# Output of a DFT surrogate for real and hypothetical materials (not first-principles results)

With ML-r2SCAN+rVV10, we obtain for the As(0001)/ML PtS2 junction an unrelaxed work of adhesion of 0.28 J/m2.
Calculations on Ca3Sb3Br2ClO6 (space group P-1) with ML-r2SCAN yield a static dielectric constant ε0 of 12.4.
With ML-r2SCAN, we obtain for the (001) surface of GaAsO4 (space group Imma) a VBM depth below vacuum of 8.50 eV.
Calculations on a neutral vacant oxygen site in trigonal La2TeO6 (lanthanum orthotellurate) (space group P321) (oxygen chemical potential at its upper limit) with ML-r2SCAN yield a formation energy of 3.16 eV.
With ML-r2SCAN+rVV10 with HSE06 band edges, we obtain for chlorine on the sulfur site in tetragonal GeS2 (germanium disulfide) (space group I41/acd) (remark: further charges may be stable) a trap level Et − Ev (0/1+) of 1.99 eV.
With ML-r2SCAN, we obtain for SrVOF5 (space group Pbcm) (remark: without LO-TO splitting) a highest Γ-point phonon frequency of 1090 cm⁻¹.
With ML-r2SCAN+rVV10, we obtain for hexagonal Pt4P3Te (space group P63/mmc) an estimated bandgap of 0.00 eV.
With ML-r2SCAN+rVV10 with HSE06 band edges, we obtain for the YF3(010)/NiAl(110) interface an electron injection barrier of 3.55 eV.